Values estimated by a neural network

Calculations on Sr0.5Ca0.5SnO3/KTaO3 on KSbO3(001) with an ML model of a dielectric-dependent hybrid + SOC (remark: this method failed a lab check) yield a hole barrier from the first layer into the second of -0.45 eV.
With ML-r2SCAN, we obtain for a (01-11)-oriented surface of PbTbF<sub>5</sub> (space group P3m1) (remark: 4f levels left out) an ionization potential of 7.66 eV.
With ML-HSE06, we obtain for La<sub>3</sub>GaTe<sub>6</sub> (space group Cmc2<sub>1</sub>) an electronic permittivity of 8.1.
With ML-PBEsol, we obtain for a (22-43)-oriented surface of Hf<sub>5</sub>PtSn<sub>3</sub> (space group R-3) a work function of 4.08 eV.
With ML-HSE06, we obtain for amorphous La61Al30Si9 oxide (remark: a learned potential made the glass) an estimated gap with tail states of 5.16 eV.
Calculations on melt-quenched amorphous Ta<sub>5</sub>Ge<sub>14</sub>Sb<sub>11</sub>S<sub>70</sub> (at.%) with ML-HSE06 (remark: a learned potential made the glass) yield an estimated gap without tail states of 2.66 eV.
With ML-r2SCAN+rVV10, we obtain for the YbHg (100)/Ru (0001) interface (remark: this method failed a lab check) a work of separation of 3.20 J/m².
Calculations on the (10-1) surface of SrMg9In3 (space group C2/m) with ML-r2SCAN yield a work function of 3.61 eV.
Calculations on Fr4Cs2Th3O9 (space group P21/c) with ML-r2SCAN+rVV10 yield a bulk modulus of 44.9 GPa.
With ML-HSE06, we obtain for GeH<sub>13</sub>C<sub>9</sub>N<sub>3</sub>O<sub>9</sub> (space group P2<sub>1</sub>/c) an estimated band gap of 4.41 eV.
Calculations on RbLiTi<sub>4</sub>Ag<sub>6</sub>S<sub>12</sub> (space group I222) with ML-r2SCAN+rVV10 yield an estimated band gap of 0.93 eV.
With ML-r2SCAN+rVV10, we obtain for BeSbSe<sub>3</sub> (space group P2<sub>1</sub>/m) (remark: without LO-TO splitting) a top optical phonon of 532 cm⁻¹.